Compound  Symmetry  Case  Method  Formation enthalpy [eV]
AlGa2Ti3  C2/c  V_Al (q = 0) center, at the Al-rich extreme  ML-r2SCAN  2.63
Cs4AuI3  Cmmm  neutral I vacancy, I-rich  ML-r2SCAN+rVV10  3.74
Ba5In2Se8  I-4  neutral In vacancy, In-rich  ML-r2SCAN  3.75
GeIr2O7  C222_1  V_O (q = 0) center, at the O-rich extreme  ML-r2SCAN  2.03
CeN5Y4  I4/m  V_Ce (q = 0) center, at the Ce-rich extreme  ML-r2SCAN  4.85
ThZr2O6  P-1  neutral Zr vacancy, Zr-rich  ML-r2SCAN  15.20
As2Mn2O7  R32  V_O (q = 0) center, at the O-rich extreme  ML-r2SCAN  1.89
MnO2Se3U2  I4/mmm  V_O (q = 0) center, at the O-rich extreme  ML-r2SCAN  6.01